Estimated by a model fitted to DFT

Task: estimate the ML-r2SCAN+rVV10 result for Rh(111) on top of tugarinovite-type MoO₂(100) (remark: this method has passed no lab check, and failed one on pairs that react).
Answer: interfacial cleavage energy 2.14 J m-2

Task: estimate the ML-r2SCAN+rVV10 result for ZnSe₂(110) with a Nb₃Te(110) overlayer (remark: this method failed a lab check: work of separation).
Answer: work of separation (WoS) 3.69 J m-2

Task: estimate the ML-r2SCAN+rVV10 result for TiS₃(001) with a ZrH₂(101) overlayer (remark: this method failed a lab check: work of separation).
Answer: work of separation (WoS) 2.05 J m-2

Task: estimate the ML-r2SCAN+rVV10 result for ferroelectric orthorhombic ZrO₂(110) with an InF₃(101̄4) overlayer.
Answer: work of separation (WoS) 2.6 J m-2

Task: estimate the ML-r2SCAN+rVV10 result for BaNb₄O₆(001) with a V₃B₄(110) overlayer.
Answer: work of separation (WoS) 2.77 J m-2

Task: estimate the ML-r2SCAN+rVV10 result for Ru(101̄0) with a Ti₂AlN(0001) overlayer.
Answer: work of separation (WoS) 6.25 J m-2

Q: What does ML-r2SCAN+rVV10 give for BaHI(001) with a Dy(101̄1) overlayer (remark: this method failed a lab check: work of separation)?
A: The work of separation (WoS) is 0.53 J m-2.

Q: What does ML-r2SCAN+rVV10 give for NbC(100) with a NbP(101) overlayer?
A: The work of separation (WoS) is 2.18 J m-2.

Q: What does ML-r2SCAN+rVV10 give for CaTi₂O₄(001) with a TaS₂(0001) overlayer?
A: The work of separation (WoS) is 2.12 J m-2.

Q: What does ML-r2SCAN+rVV10 give for Hf(0001) with a PdCoO₂(0001) overlayer?
A: The work of separation (WoS) is 6.2 J m-2.

Task: estimate the ML-r2SCAN+rVV10 result for R-3m RbYS2(10-14) on Pnnm CaCl2(110).
Answer: work of separation (WoS) 0.59 J m-2

Q: What does ML-r2SCAN+rVV10 give for Nb₄N₅(100) with a TaC(100) overlayer?
A: The work of separation (WoS) is 1.97 J m-2.

Task: estimate the ML-r2SCAN+rVV10 result for Fm-3m MgO(100) on F-43m NbRuSb(100).
Answer: work of separation (WoS) 0.95 J m-2

Q: What does ML-r2SCAN+rVV10 give for Hf(0001) on top of Si-terminated FeSi-type CoSi(111) (remark: this method has passed no lab check, and failed one on pairs that react)?
A: The interfacial cleavage energy is 4.57 J m-2.

Task: estimate the ML-r2SCAN+rVV10 result for SrSe(100) with an YRh₂(111) overlayer (remark: this method failed a lab check: work of separation).
Answer: work of separation (WoS) 1.42 J m-2

Task: estimate the ML-r2SCAN+rVV10 result for ZrN(100) with a HfSi(210) overlayer.
Answer: work of separation (WoS) 1.73 J m-2

Task: estimate the ML-r2SCAN+rVV10 result for BeS(100) with a PbSe(100) overlayer.
Answer: work of separation (WoS) 0.65 J m-2

Q: What does ML-r2SCAN+rVV10 give for CaI₂(0001) with an AlSb(111)B overlayer?
A: The work of separation (WoS) is 0.17 J m-2.

Task: estimate the ML-r2SCAN+rVV10 result for Ge₃N₄(101̄0) with a BaPbO₃(121) overlayer.
Answer: work of separation (WoS) 2 J m-2

Task: estimate the ML-r2SCAN+rVV10 result for PdAs₂(110) with a Ti₅Si₃(101̄0) overlayer.
Answer: work of separation (WoS) 3.26 J m-2

Task: estimate the ML-r2SCAN+rVV10 result for Bi₂O₃(010) with a BeS(110) overlayer.
Answer: work of separation (WoS) 0.43 J m-2

Q: What does ML-r2SCAN+rVV10 give for P-62m TaN(10-10) on P-31c Ti3O(0001)?
A: The work of separation (WoS) is 6.41 J m-2.

Q: What does ML-r2SCAN+rVV10 give for R-3m Pt2Te3(0001) on R3m GeTe(11-20) (remark: this method failed a lab check: work of separation)?
A: The work of separation (WoS) is 0.38 J m-2.

Task: estimate the ML-r2SCAN+rVV10 result for RbDyO₂(101̄1) with a Rb₂O(111) overlayer.
Answer: work of separation (WoS) 0.47 J m-2